Note: every value here is a machine-learned estimate of the named method's result; none was calculated or measured. Some random noise has been added.

The estimated r2SCAN data give the solute segregation energy (energy with the dopant at its preferred interface site less that with it in the semiconductor) for the In-on-Si substitution at the amorphous B0.9Hf0.1O1.55/Si(001) interface (remark: an idealized interface; a learned potential made the glass) as about -0.2 eV.
The estimated r2SCAN work of separation for the Au(001)-on-TaN-ended Ta2N(10-11) (ε-Fe2N structure) interface carrying Zr at 11.3 atoms per nm² (remark: not checked against measurements) is 3.7 J/m2.
Estimated work of separation after relaxation for Fe(110) deposited over Cl at 6.5 atoms per nm² on La-ended X1 oxyorthosilicate-type La2SiO5(010) (remark: this method failed a lab check: a work of adhesion's change between two substrates) (estimated r2SCAN+rVV10): 0.77 J/m².
Entry for the interface between Sn(100) and ZnWO4(010) (wolframite structure) containing P impurities at 6.6e14 cm⁻² (remark: this method failed a lab check: a work of adhesion's change between two substrates): estimated r2SCAN+rVV10 work of separation = 0.52 J/m2.
Checked the estimated r2SCAN work of separation after relaxation for orthorhombic perovskite-type LaScO3(100) coated with Cr(110), with C at 8.7 atoms per nm² at the boundary (remark: not checked against measurements) and got 0.9 J/m².
[estimated r2SCAN] The interfacial work of separation (both surfaces relaxed, impurity retained by the one that binds it more strongly) for an interface holding 2/3 ML of Al between Mg(0001) and V-ended A15-type V3Si(001) (remark: not checked against measurements) is 1.6 J/m2.
For a system consisting of the Nb(110)/TiAl-ended antiperovskite-type Ti3AlN(111) junction incorporating 9.7 atoms of B per square nanometre (remark: this method has passed no lab check, and failed one on pairs that react), the estimated r2SCAN+rVV10 relaxed separation work (lower of the values for leaving the impurity on the film or on the substrate) is 5.2 J/m².
Going by estimated HSE06, the neutral-pair binding energy (positive when the pair is more stable than its separate neutral parts) for an interstitial Fe atom directly beside a single Pt interstitial in Si should be 1.5 eV.
System: an extra C atom on the monolayer immediately neighbouring an extra Al atom on the monolayer in monolayer MoSe2 (remark: all defects neutral); functional: estimated HSE06; defect-pair binding energy: 3.1 eV.
